- potassium sulfite (No. 164): ML-r2SCAN shifted to the HSE06 gap birefringence at long wavelengths 0.056
- C₁₀H₁₂O₃ (No. 2): ML-r2SCAN+rVV10 shifted to the HSE06 gap birefringence at long wavelengths 0.231
- BaCa3Zn2Se6 (R3m): ML-r2SCAN+rVV10 shifted to the HSE06 gap birefringence at long wavelengths 0.032
- MgSi₅C₅ (No. 36): ML-r2SCAN shifted to the HSE06 gap birefringence at long wavelengths 0.079
- MgNiF6 (R-3m): ML-r2SCAN+U shifted to the HSE06 gap birefringence at long wavelengths 0.042
- Li₃Sc₃ZrS₈ (No. 166): ML-r2SCAN shifted to the HSE06 gap birefringence at long wavelengths 0.209
- PaVSO4 (Cc): ML-r2SCAN shifted to the HSE06 gap + spin-orbit coupling birefringence at long wavelengths 0.234
- Fe2Ti2O7 (C2/m): ML-r2SCAN+U+rVV10 shifted to the HSE06 gap birefringence at long wavelengths 0.083
- BiCuNiSe3 (P212121): ML-r2SCAN shifted to the HSE06 gap birefringence at long wavelengths 0.32
- GdAlCo₂O₆ (No. 2): ML-r2SCAN+U shifted to the HSE06 gap birefringence at long wavelengths 0.106
- TlZn₆Ga₃Hg₂Te₁₂ (No. 82): ML-r2SCAN shifted to the HSE06 gap birefringence at long wavelengths 0.046
- Ga₅As₃S₃ (No. 25): ML-r2SCAN shifted to the HSE06 gap birefringence at long wavelengths 0.031
- Mn6Cr2GeO18 (Cmce): ML-r2SCAN shifted to the HSE06 gap birefringence at long wavelengths 0.204
- MgI2 (P-3m1): ML-r2SCAN+rVV10 shifted to the HSE06 gap birefringence at long wavelengths 0.0255
- NiTi₂O₅ (No. 63): ML-r2SCAN+U shifted to the HSE06 gap birefringence at long wavelengths 0.087
- C₄H₅ZnN₂ (No. 14): ML-r2SCAN+rVV10 shifted to the HSE06 gap birefringence at long wavelengths 0.194
- FrYTa₂O₇ (No. 11): ML-r2SCAN shifted to the HSE06 gap birefringence at long wavelengths 0.057
- Cs₂Ni₃Te₄ (No. 69): ML-r2SCAN+rVV10 shifted to the HSE06 gap birefringence at long wavelengths 0.227
- LaIF₂ (No. 11): ML-r2SCAN+rVV10 shifted to the HSE06 gap birefringence at long wavelengths 0.074
- Ca₅Te₂P₆ (No. 7): ML-r2SCAN shifted to the HSE06 gap birefringence at long wavelengths 0.29
- TlBi₂₅O₃₉ (No. 1): ML-r2SCAN+rVV10 shifted to the HSE06 gap birefringence at long wavelengths 0.0188
- C₁₆H₁₇NO₂ (No. 2): ML-r2SCAN+rVV10 shifted to the HSE06 gap birefringence at long wavelengths 0.31
- K2CsRh3F12 (R-3m): ML-r2SCAN shifted to the HSE06 gap birefringence at long wavelengths 0.083
- C18H17NO (P-1): ML-r2SCAN shifted to the HSE06 gap birefringence at long wavelengths 0.35
- K₂Be₅Sb₄ (No. 82): ML-r2SCAN shifted to the HSE06 gap birefringence at long wavelengths 0.104
- Rb2Ga2Pt5SeS8 (P-1): ML-r2SCAN shifted to the HSE06 gap birefringence at long wavelengths 0.188
- RbLiAg2Cl4 (I-42m): ML-r2SCAN+rVV10 shifted to the HSE06 gap birefringence at long wavelengths 0.046
- Na2BaMgF7 (Pnma): ML-r2SCAN+U shifted to the HSE06 gap birefringence at long wavelengths 0.229
- Sr₇In₄O₁₃ (No. 15): ML-r2SCAN+rVV10 shifted to the HSE06 gap birefringence at long wavelengths 0.042
- Cs₄KNaCr₂H₁₂ (No. 2): ML-r2SCAN shifted to the HSE06 gap birefringence at long wavelengths 0.0099
- Zn₂Si₂As₃P (No. 5): ML-r2SCAN shifted to the HSE06 gap birefringence at long wavelengths 0.0222
- CsKPtP₂ (No. 63): ML-r2SCAN+rVV10 shifted to the HSE06 gap birefringence at long wavelengths 0.68